Q: What does ML-r2SCAN give for KBaTaNb4O9 (P4mm)?
A: The shear modulus G is 120 GPa.

Task: estimate the ML-r2SCAN+rVV10 with HSE06 band edges result for As on the S site in ytterbium thioaluminate (Cccm) (remark: further charges may be stable).
Answer: (0/1−) acceptor level above the valence band 1.6 eV

Task: estimate the ML-r2SCAN result for Zr₂Pt₂GaBi (I4̄2d) (at a temperature of 300 K).
Answer: lattice thermal conductivity without isotope scattering 9 W/(m·K)

Task: estimate the ML-r2SCAN result for Ba₄Zn₁₅Sn₅Au₈ (Pc).
Answer: ω_p 3.0 eV

Task: estimate the ML-r2SCAN result for Mg21MnGa7Sn4Se12 (I4).
Answer: m_h* 0.9 m₀

Q: What does ML-r2SCAN+rVV10 give for monolayer PbI2 on Co(0001)?
A: The unrelaxed interfacial cleavage energy is 0.6 J m-2.

Q: What does ML-r2SCAN+U give for La₃Cu₂CoO₉ (P3̄m1)?
A: The formation energy from the elements is -2.3 eV per atom.

Task: estimate the ML-r2SCAN result for BAs (110) contacted by InP₃.
Answer: specific interface energy γ_i 1.1 J m-2

Q: What does ML-HSE06 with spin-orbit coupling where it matters, over all directions give for Ga₄GeSb₂Te (I4̄2m)?
A: The electron band mass is 0.07 m₀.

Task: estimate the ML-r2SCAN+rVV10 with HSE06 band edges result for Pm-3m PrMg(110) on I4/mmm CsAuCl3(001) (remark: this method failed a lab check; 4f levels left out).
Answer: n-type barrier height -0.1 eV

Task: estimate the ML-r2SCAN result for a RuOs₂O₆(103) slab (P4₂/mnm).
Answer: work function Φ 5.2 eV

Q: What does ML-r2SCAN give for Ta₃V₃CrFe₅ (I4)?
A: The formation energy from the elements is 0.0 eV per atom.

Task: estimate the ML-r2SCAN result for Sc₆InSi₃Ge (P4/mmm).
Answer: estimated electronic band gap 0.0 eV

Task: estimate the ML-r2SCAN result for a NdZnB₅O₁₀(101̄) slab (P2₁/c).
Answer: γ_surf 0.9 J m-2

Q: What does ML-r2SCAN give for Ca₂RuRhGe₂ (Amm2)?
A: The formation energy from the elements is -0.7 eV per atom.

Task: estimate the ML-r2SCAN+rVV10 result for cubic ZnS (110)/AuZn (111) (remark: this method failed a lab check).
Answer: work of separation W_sep 0.9 J m-2